Estimates, from a fitted model

Columns: ML-estimated Debye θ [K]; ML-estimated bulk modulus [GPa]; ML-estimated linear thermal expansion coefficient [10⁻⁶ K⁻¹]; ML-estimated thermal conductivity κ [W/(m K)]; ML-estimated melting point [kelvin]
Ag2BeI4: 104 15.5 21.4 0.39 622
ScIrSi: 389 180 9.3 6.1 2299
LaSeAsO: 248 58 13.5 2.2 1482
Fe2.64Ge0.97Sn0.03Te2: 219 43.6 15.0 4.9 1114
EuLaNi7: 289 118 11.9 10 1472
SmAl4.5Fe7.5 (space group I4/mmm): 442 125 11.7 10 1589
SnAs2: 241 51 15.6 15 813
LuPbCu₄: 246 101 16.1 26 1218
Mn₂.₆₆Rh₄.₃Pt₀.₇B₂: 346 215 10.6 11 1600
AlCr4Cl8: 228 25.5 22.0 1.0 772
Zr₃LuCu₂: 255 92 10.4 17 1321
HoNiSi: 340 117 11.7 14 1792
BaMgAu: 158 31.9 20.8 17 1004
ErOs₂Sn₂: 234 139 9.2 12 2016
Sr2Li5O6: 542 80 18.6 3.8 1375
SrFeGe: 260 52 15.1 3.0 1398
Fe₆Si₆Y: 642 175 10.5 5.5 1628
KMnI₃: 121 14.7 29.7 0.63 773
EuCo₂In₂: 217 61 15.3 13 1210
ZrP₁.₅₈Zn₀.₁₅₆Mg₀.₂₃₄: 411 104 10.0 5.7 1857
Fe1.88Rh0.12: 435 158 11.5 47 1632
Zn₈B₅IN₁₀: 422 111 8.2 4.5 1531
Ni0.85Rh0.15: 431 192 12.1 90 1651
La₃Ge₂: 216 54 12.6 1.1 1685
PtSb₁.₅₂In₀.₄₈: 230 119 10.6 2.5 1187
SeRh₂: 294 175 11.2 7.9 1426
DyCdCu₄: 279 105 15.5 37 1238
Co₀.₀₄Ni₁.₀₄Si: 495 168 12.1 45 1247
Ba₃Sr₂Ge₂N₆: 282 75 12.0 1.8 1483
Ti9Si8Sn5: 474 121 11.3 19 1612
Ce₁₃Y₂: 136 21.4 7.0 8.0 826
Cd₂P₂H₄PbO₁₀: 332 64 12.0 1.4 1020